# Approximate values from a learned model (not simulated directly)

Compound & Method & Interfacial energy [J/m2] \\
\hline
ScSe on an In$_{2}$AsP(001) substrate & ML-r²SCAN & -0.07 \\
CaSi on CdSe(10-10) & ML-r²SCAN & -1.59 \\
V$_{2}$B$_{3}$ on a Si(001) substrate, with S segregated at the interface & ML-r²SCAN & 1.66 \\
Ba on a CdZnTe$_{2}$(001) substrate & ML-r²SCAN & -3.92 \\
Y3Si5 on ZnTe(001) & ML-r²SCAN & -0.03 \\
CoSi$_{2}$ on a N-terminated diamond(001) substrate & ML-r²SCAN & 3.20 \\
Ti2Ga3 on Si(110), with segregated Se & ML-r²SCAN & 0.57 \\
TaV$_{2}$ on an AlGaAs$_{2}$(001) substrate & ML-r²SCAN & 0.40 \\
Fe on a GaP(110) substrate & ML-r²SCAN & 3.44 \\
Cr3Ge on CdTe(110) & ML-r²SCAN & 1.78 \\
Ca$_{5}$Ge$_{3}$ on an In$_{2}$AsP(001) substrate & ML-r²SCAN & -0.79 \\
IrSi on AlP(001) & ML-r²SCAN & 1.38 \\
Ti$_{2}$AlC on a CdSe(10$\bar{1}$0) substrate & ML-r²SCAN & -0.78 \\
CaSi on a 3C-SiC(110) substrate & ML-r²SCAN & 1.97 \\
Pt$_{7}$Cu on a Cd$_{2}$SeTe(001) substrate & ML-r²SCAN & 0.65 \\
ZrSi on a ZnSe(001) substrate & ML-r²SCAN & 0.17 \\